Surrogate-model predictions

Q: What does estimated HSE06 give for the O–Ni complex (Oᵢ–Ni_Hf) in monoclinic HfO₂ [P2₁/c, No. 14]?
A: The binding energy E_b for Ni_Hf′ + Oᵢ× → (Ni_Hf–Oᵢ)′ (energy cost of separating the pair) is 0.88 eV.